# A fitted model's guesses for materials that may not exist

Formula	Space group	System	Method	Remark	Result
Cu with Au in solid solution (650 K)	-	-	ML-r2SCAN	-	intergranular segregation free energy -0.33 eV
Ba₂MgGa₇	P4̄m2	-	ML-r2SCAN	-	incompressibility 51.0 GPa
HfZrB2Ir5	P1	neutral Ir vacancy, Ir-rich	ML-r2SCAN	-	E_form 1.71 eV
amorphous Si-doped Nb₂O₅ (4 cation % Si)	-	-	ML-r2SCAN+rVV10	a learned potential made the glass	formation energy -2.83 eV atom⁻¹
Au(111)/FeB-type ZrSi(111)	-	-	ML-r2SCAN+rVV10	this method failed a lab check	ideal work of separation 2.58 J m-2
RhPt₅Al	P4/mmm	(111) slab	ML-r2SCAN	-	surface energy σ 1.92 J m-2
MnC6	Cmmm	-	ML-r2SCAN	-	ρ(300 K) 26.2 μΩ cm
BaCa3O4	Cmmm	O vacancy, in the growth that favours it most	ML-r2SCAN with HSE06 band edges	further charges may be stable	formation energy for E_F in the middle of the band gap -0.65 eV
HgCdTe₂	Pna2₁	-	ML-r2SCAN+rVV10	without LO-TO splitting	top zone-centre optical mode 154 1/cm
R3̄m RbLaO₂(101̄1) on a F4̄3m InAs(111)A substrate	-	-	ML-r2SCAN+rVV10	this method failed a lab check	ideal work of separation 0.84 J m-2
U2GeSi5	I4/mmm	(112) surface	ML-r2SCAN	-	surface energy σ 1.33 J m-2
BaSrLa4O8	Pm	-	ML-r2SCAN	-	modulus of rigidity 42.2 GPa
amorphous MgZnO₂/1L-WS₂ interface	-	-	ML-r2SCAN with hybrid band edges	a learned potential made the glass; this method failed a lab check	conduction band offset (MgZnO₂ minus WS₂) 1.30 eV
Th3Be2Sn2P8	P-4m2	-	ML-r2SCAN, quasi-harmonic to first order	-	r²SCAN orientation-averaged coefficient of linear thermal expansion at 300 K 9.5 ×10⁻⁶ K⁻¹
amorphous iron-cobalt-boron (61 at.% Fe, 12 at.% Co and 27 at.% B)	-	-	ML-r2SCAN	a learned potential made the glass	volumetric mass density 7.37 g/cm3
Sc₄Ni₃Ru	P4/mmm	Ru/Ni site exchange, charge: 0	ML-r2SCAN	-	antisite pair formation energy (nearby sites) 0.02 eV